ML-DFT (r2SCAN) gives MgAlF5 (Immm, orthorhombic) an electron band mass of 0.6 m0.
ML-r2SCAN+rVV10 gives Tl(O2)4 (P1, triclinic) an electron band mass of 4 m0.
ML-r2SCAN+rVV10 gives PdSiS3 (Pmma, orthorhombic) an electron band mass of 0.6 m0.
ML-r2SCAN+rVV10 predicts that Tl2AgCuI4 (I-42m, tetragonal) has an electron band mass of 0.4 m0.
ML-DFT (r2SCAN) gives TiV2Cu2O9 (C2/c, monoclinic) an electron band mass of 5 m0.
ML-DFT (r2SCAN) gives Cs2HAsO4·6H2O (Cc, monoclinic) an electron band mass of 0.5 m0.
ML-DFT (r2SCAN) gives AgAl2O4 (P-1, triclinic) an electron band mass of 4 m0.
ML-r2SCAN+rVV10 gives MgMnTe2 (R3m, rhombohedral) an electron band mass of 1.9 m0.
ML-r2SCAN+rVV10 gives Mg3AsN (P63/mmc) an electron band mass of 0.24 m0.
ML-DFT (r2SCAN) gives LiZnAs (F-43m) an electron band mass of 0.11 m0.
ML-r2SCAN+rVV10 predicts that Na2TeI6 (R-3, rhombohedral) has an electron band mass of 1.6 m0.
ML-r2SCAN+rVV10 gives RbCu2ICl2 (P21/m) an electron band mass of 0.4 m0.
ML-r2SCAN+rVV10 predicts that MgUO2Cl4 (C2/m, monoclinic) has an electron band mass of 25 m0.
ML-DFT (r2SCAN) predicts that K4Ca3La4EuH24 (R3m, rhombohedral) has an electron band mass of 1.3 m0.
ML-r2SCAN+rVV10 gives Ca2PrGaTe3S (P-3m1) an electron band mass of 0.4 m0.
ML-r2SCAN+U predicts that La3CoSe6 (P1, triclinic) has an electron band mass of 6 m0.
ML-r2SCAN+U predicts that Lu2BiFeO7 (Imma, orthorhombic) has an electron band mass of 0.5 m0.
ML-r2SCAN+rVV10 gives Na2ZnSiTe4 (I-4, tetragonal) an electron band mass of 0.6 m0.
ML-r2SCAN+rVV10 gives LuAl2SbO6 (P1, triclinic) an electron band mass of 0.9 m0.
ML-r2SCAN+rVV10 predicts that C5H4N2O5Mn (P21/c, monoclinic) has an electron band mass of 6 m0.
ML-DFT (r2SCAN) gives Na3Nd(BO3)2 (P21/c) an electron band mass of 0.6 m0.
ML-r2SCAN+rVV10 predicts that C2H4F2O6Pb2S2 (C2/c) has an electron band mass of 1.8 m0.
ML-r2SCAN+rVV10 gives C8H34Al2Ga6O16P4 (P-1, triclinic) an electron band mass of 0.7 m0.
ML-DFT (r2SCAN) predicts that Rb2FeC4O4 (Fddd, orthorhombic) has an electron band mass of 6 m0.